Surrogate-model predictions

| Formula | Method | Remark | Result |
|---|---|---|---|
| film of tantalum hemicarbide (0001) on cadmium diarsenide (100) | ML-r2SCAN+rVV10 | this method failed a lab check: work of separation | work of interfacial separation 2.95 J m⁻² |
| CuAu (101) on an osmium dioxide (101) substrate | ML-r2SCAN+rVV10 | this method has passed no lab check, and failed one on pairs that react | work of separation (WoS) 1.62 J m⁻² |
| film of Ba₃SnO (111) on bismuth (0001) | ML-r2SCAN+rVV10 | - | work of interfacial separation 1.04 J m⁻² |
| film of indium bismuthide (102) on rhombohedral molybdenum disulfide (0001) | ML-r2SCAN+rVV10 | this method failed a lab check: work of separation | work of interfacial separation 0.27 J m⁻² |
| Pm-3m Cu3Au(110) on P6/mmm TaB2(10-12) | ML-r2SCAN+rVV10 | - | work of interfacial separation 3.67 J m⁻² |
| film of tantalum oxynitride (111) on barium oxide (100) | ML-r2SCAN+rVV10 | - | work of interfacial separation 0.65 J m⁻² |
| film of thorium monoselenide (100) on silver subfluoride (011̄1) | ML-r2SCAN+rVV10 | - | work of interfacial separation 2.19 J m⁻² |
| film of RbLaS₂ (101̄4) on ZnO₂H₂ (010) | ML-r2SCAN+rVV10 | - | work of interfacial separation 1.03 J m⁻² |
| film of LaRh (010) on Ru₂B₃ (101̄1) | ML-r2SCAN+rVV10 | - | work of interfacial separation 3.1 J m⁻² |
| film of lithium chloride (100) on strontium carbonate (101) | ML-r2SCAN+rVV10 | - | work of interfacial separation 0.39 J m⁻² |
| P63/mmc Ru2B3(10-10) on Pm-3m Ti3AlN(110) | ML-r2SCAN+rVV10 | - | work of interfacial separation 5.6 J m⁻² |
| film of YPt₂ (111) on titanium dioxide (101) [P4₂/mnm] | ML-r2SCAN+rVV10 | this method failed a lab check: work of separation | work of interfacial separation 3.29 J m⁻² |
| film of LaZn₅ (101̄0) on platinum manganese (001) | ML-r2SCAN+rVV10 | - | work of interfacial separation 3.27 J m⁻² |
| film of trinickel diselenide (101̄1) on LiGa (100) | ML-r2SCAN+rVV10 | - | work of interfacial separation 1.64 J m⁻² |
| film of aluminum phosphide (110) on zinc germanium phosphide (101) | ML-r2SCAN+rVV10 | - | work of interfacial separation 1.21 J m⁻² |
| Pnma LaYO3(001) on P-4m2 InGaAs2(112) [zincblende (110)] | ML-r2SCAN+rVV10 | - | work of interfacial separation 1.28 J m⁻² |